Compound	Space group	System	Functional	Result
copper(II) tantalate	Pmmm	evaluated at temperature T = 300 K	ML-r²SCAN	lattice thermal conductivity κl in the absence of isotopic disorder 10.3 W/m·K
Tl₄CaO₃	R3̄m	-	ML-r²SCAN	isotope-pure κph at T = 300 K, averaged over directions (BTE, r2SCAN) 1.34 W/m·K
SrV2O6	Pnma	temperature: 300	ML-r²SCAN	isotope-pure κph at T = 300 K, averaged over directions (BTE, r2SCAN) 3.6 W/m·K
MgBa₄O₅	P4̄m2	temperature: 300	ML-r²SCAN	isotope-pure κph at T = 300 K, averaged over directions (BTE, r2SCAN) 2.05 W/m·K
MgZn3Fe8Sn4O24	P21	at 300 K	ML-r²SCAN+U	lattice thermal conductivity κl in the absence of isotopic disorder 7.4 W/m·K
HgLa₂Se₄	R3̄m	evaluated at temperature T = 300 K	ML-r²SCAN+rVV10	lattice thermal conductivity κl in the absence of isotopic disorder 1.44 W/m·K
AgGaGeSe4	I-4	at 300 K	ML-r²SCAN+rVV10	lattice thermal conductivity κl in the absence of isotopic disorder 2.26 W/m·K
Ba3GdNb2NO8	P21/c	at 300 K	ML-r²SCAN	lattice thermal conductivity κl in the absence of isotopic disorder 1.58 W/m·K